* PbClF (001)/ThOS (001): ML-r²SCAN+rVV10 with HSE06 band edges valence offset (film less substrate) -1.58 eV
* P (010)/SnO<sub>2</sub> (101): ML-r²SCAN+rVV10 with HSE06 band edges valence offset (film less substrate) 3.16 eV
* R-3m B6As(0001) on F-43m AlP(110): ML-r²SCAN+rVV10 with HSE06 band edges valence offset (film less substrate) -0.29 eV
* CaNb<sub>2</sub>O<sub>6</sub> (110)/La<sub>2</sub>Hf<sub>2</sub>O<sub>7</sub> (110): ML-r²SCAN+rVV10 with HSE06 band edges valence offset (film less substrate) -0.53 eV